Estimates for ideal, clean interfaces

P4_2/nmc Nb4O5(101)/I4/mmm SrGa4(103) stack by surrogate r2SCAN+rVV10 -> ideal work of separation (W_sep) 1.77 J m⁻²
interface between Re(0001) and BaO(110) (rock salt structure) by surrogate r2SCAN+rVV10 (remark: this method failed a lab check: a work of adhesion's change between two substrates) -> separation work 1.36 J m⁻²
Fd-3m ZnAl2S4(110)/Fm-3m Rb2SnCl6(110) stack by surrogate r2SCAN+rVV10 -> ideal work of separation (W_sep) 0.29 J m⁻²
interface between CoAl(110) and HfSi(111) (FeB structure) by surrogate r2SCAN+rVV10 (remark: this method has passed no lab check, and failed one on pairs that react) -> separation work 3.17 J m⁻²
Fm-3m Ir(111) on P63/mmc Hf(10-10) by surrogate r2SCAN+rVV10 -> ideal work of separation (W_sep) 5.77 J m⁻²
Pnma CsPbBr3(010)/P4/nmm PrOCl(001) stack by surrogate r2SCAN+rVV10 -> ideal work of separation (W_sep) 0.38 J m⁻²
P4_2/nmc HfO2(001)/Fd-3m ZnCr2O4(100) stack by surrogate r2SCAN+rVV10 -> ideal work of separation (W_sep) 2.12 J m⁻²
I4/mmm Pt2Si(112)/P4/mmm FePt(101) stack by surrogate r2SCAN+rVV10 -> ideal work of separation (W_sep) 3.1 J m⁻²
interface between Au(111) and WC-terminated W2C(110) (ζ-Fe2N structure) by surrogate r2SCAN+rVV10 (remark: this method has passed no lab check, and failed one on pairs that react) -> separation work 2.79 J m⁻²
Fm-3m Cu(111) on P6/mmm TiB2(0001) by surrogate r2SCAN+rVV10 -> ideal work of separation (W_sep) 4.5 J m⁻²
P6_3/mmc WSe2(0001)/R-3 CaPtF6(01-12) stack by surrogate r2SCAN+rVV10 -> ideal work of separation (W_sep) 0.21 J m⁻²
4H SiC(0001)B on P63/mmc K3Sb(0001) by surrogate r2SCAN+rVV10 -> ideal work of separation (W_sep) 1.82 J m⁻²
I-42m V3S(100) on Fm-3m Pd(110) by surrogate r2SCAN+rVV10 -> ideal work of separation (W_sep) 3.99 J m⁻²
P6/mmm LaZn5(0001) on R-3m Ba3Nb2O8(0001) by surrogate r2SCAN+rVV10 (remark: this method failed a lab check: work of separation) -> ideal work of separation (W_sep) 0.38 J m⁻²
Rh(111) on MgF2(110) (rutile structure) by surrogate r2SCAN+rVV10 (remark: this method failed a lab check: a work of adhesion's change between two substrates) -> separation work 0.6 J m⁻²
Pm-3m YbIn(110)/P-3m1 Ta2C(0001) stack by surrogate r2SCAN+rVV10 -> ideal work of separation (W_sep) 3.02 J m⁻²